Neural-network predictions for materials that may not exist (not calculations)

When two-layer CoI2 is calculated with ML-r²SCAN+rVV10 (remark: this method failed a lab check), the work of separation is 0.217 J m-2. We ran ML-r²SCAN on SmPd5Zn2 in I4/mmm and found that its E_form is -0.69 eV atom⁻¹. We ran ML-r²SCAN+rVV10 with HSE06 band edges on Ru(0001) on CaWO4(001) (scheelite structure) and found that its φBn is 1.46 eV. When the PdGa2F6(101) surface in Pnma, no. 62 is calculated with ML-r²SCAN+U, the surface energy per unit area is 0.46 J m-2. When AlAs/In0.4375Al0.5625As0.375P0.625 on InP(001) is calculated with ML-HSE06 with spin–orbit coupling (remark: this method failed a lab check), the ΔEv (AlAs relative to In0.4375Al0.5625As0.375P0.625) is 0.06 eV. When the KSbO3/SrxPb1−xHfO3 (x = 0.5) interface on a (001) BaTiO3 substrate is calculated with an ML model of a dielectric-dependent hybrid with spin–orbit coupling (remark: this method failed a lab check), the ΔEv (KSbO3 relative to Sr0.5Pb0.5HfO3) is -1.24 eV. We ran ML-r²SCAN and r²SCAN+rVV10 on Fr3Ce3Te9AsAu2 in P-4, no. 81 and found that its optical permittivity ε_opt is 10.3. When the PtWSe3(0001) surface in P312, no. 149 is calculated with ML-BEEF-vdW, on RPBE's structures, the energy of adsorption Ead of oxygen at the BEEF-vdW level is 2.24 eV. When SiAlON glass (34.6 at.% Si, 1.8 at.% Al, 47.1 at.% O and 16.5 at.% N) is calculated with ML-HSE06 (remark: a learned potential made the glass), the predicted energy gap including band tails is 4.87 eV. We ran ML-r²SCAN on LaMgAg in P-62m, no. 189 and found that its ρ(300 K) is 78 uOhm cm. When TlY2BiO7 in P-1, no. 2 is calculated with ML-r²SCAN, the B0 is 143 GPa. When Ta2O5(110) (B-type pentoxide structure) covered by Bi(0001) is calculated with ML-r²SCAN+rVV10 with HSE06 band edges, the φBn is 2.15 eV. We ran ML-r²SCAN on the Ba9Ca17ZnO27(10-14) surface in R3m, no. 160 and found that its surface energy per unit area is 0.69 J m-2. We ran ML-HSE06 on Sb on Ge's site in Mg2GeO4 in Fd-3m (remark: further charges may be stable) and found that its ε(1+/0) − Ev is 3.89 eV. We ran ML-r²SCAN on Hf3Sn7O20 in Cmmm and found that its direction-averaged phonon thermal conductivity of the isotopically pure crystal at room temperature from the Boltzmann transport equation with r2SCAN is 24.7 W/mK. We ran ML-r²SCAN+rVV10 on Se-Si-Te glass (15 at.% Si and 11 at.% Te, balance Se) (remark: a learned potential made the glass) and found that its mass per unit volume is 4.03 g/cm3.